# Approximate values from a learned model for known or invented materials (not first-principles results)

ML-DFT (PBEsol) predicts that tetragonal FeCu3S4 in No. 121 has an intrinsic resistivity at 300 K of 48 μΩ cm.
ML-r2SCAN meta-GGA predicts that rhombohedral Zn4Ti3Si9O4 in No. 166 has an intrinsic resistivity at 300 K of 59 μΩ cm.
ML-r2SCAN meta-GGA predicts that orthorhombic ZnAuCuPt in No. 47 has an intrinsic resistivity at 300 K of 5 μΩ cm.
ML-r2SCAN meta-GGA gives cubic InCa in No. 221 an intrinsic resistivity at 300 K of 19 μΩ cm.
ML-PBEsol + SOC predicts that half-Heusler SnCuMg has an intrinsic resistivity at 300 K of 6 μΩ cm.
ML-DFT (PBEsol) gives hexagonal Pr4N3Br in No. 194 an intrinsic resistivity at 300 K of 88 μΩ cm.
ML-PBEsol + SOC predicts that orthorhombic GeTe3 in No. 63 has an intrinsic resistivity at 300 K of 33 μΩ cm.
ML-DFT (PBEsol) predicts that cubic GaTiPt2 in No. 225 has an intrinsic resistivity at 300 K of 98 μΩ cm.
ML-r2SCAN meta-GGA gives rhombohedral TcMgC2 in No. 166 an intrinsic resistivity at 300 K of 78 μΩ cm.
ML-DFT (PBEsol) gives hexagonal Sn3NiCo3Mn2 in No. 194 an intrinsic resistivity at 300 K of 36 μΩ cm.
ML-r2SCAN meta-GGA gives rhombohedral Ga8Nb2Mn2Lu in No. 148 an intrinsic resistivity at 300 K of 70 μΩ cm.
ML-r2SCAN meta-GGA predicts that monoclinic Mo4Te3 in No. 12 has an intrinsic resistivity at 300 K of 154 μΩ cm.
ML-r2SCAN meta-GGA gives rhombohedral Au3Pd4In16Ti2La4 in No. 146 an intrinsic resistivity at 300 K of 65 μΩ cm.
ML-r2SCAN meta-GGA predicts that tetragonal RhLaGe4Si2 in No. 123 has an intrinsic resistivity at 300 K of 42 μΩ cm.
ML-DFT (PBEsol) gives NaGa5B2Pt2Rh3 in Cmmm an intrinsic resistivity at 300 K of 29 μΩ cm.
ML-r2SCAN meta-GGA gives hexagonal AlCuSc in No. 189 an intrinsic resistivity at 300 K of 27 μΩ cm.